Estimates for ideal, clean interfaces

When a tetragonal MnIr(112)/cubic Dy2O3(110) stack is calculated with ML-estimated r²SCAN+rVV10 (remark: this method failed a lab check: work of separation), the work of separation W_sep is 2.4 J/m². When a hexagonal Ho(0001)/CsCl-type TbZn(100) stack is calculated with ML-estimated r²SCAN+rVV10, the work of separation W_sep is 2.6 J/m². We ran ML-estimated r²SCAN+rVV10 on a hexagonal Co(0001)/α-BiTaO4(010) stack (remark: this method failed a lab check: work of separation) and found that its work of separation W_sep is 0.6 J/m². We ran ML-estimated r²SCAN+rVV10 on Fd-3m SrPd2(111) on P41212 SiO2(101) (remark: this method failed a lab check: work of separation) and found that its work of separation W_sep is 2.5 J/m².